- largely disordered LaSr on an Al2O3 substrate, interfacial oxygen 7 nm⁻²: ML-r²SCAN (remark: a learned potential made the glass) ideal work of separation with unrelaxed surfaces 2.76 J m-2
- crystalline WZrC2 on an Al2O3 substrate: ML-r²SCAN (remark: a learned potential made the glass) ideal work of separation with unrelaxed surfaces 1.44 J m-2